SrAg2SiSeTe3 (P1) | ML-r²SCAN | hole polaron coupling constant (Froehlich alpha) 1.06
Ba₅Co₁₂P₁₀Rh₁₈ (R3m, #160) | ML-r²SCAN | imaginary part of the interband dielectric function at 1 eV 35.7
Ga₄Sr₃ (Fm3̄m, #225) | ML-r²SCAN | T_lum (film thickness 10 nm) 26.6 %
P63/mmc Ti2AlC(0001) on P42/mnm MoO2(100), fit 3 | ML-r2SCAN+rVV10 | Φ(film) − Φ(substrate) -1.41 eV